Neural-network predictions.

Ba2GeBi4S10 [P42/mbc], at 300 K by ML-r2SCAN+rVV10 → phonon thermal conductivity of the isotopically pure crystal 0.75 W/(m·K)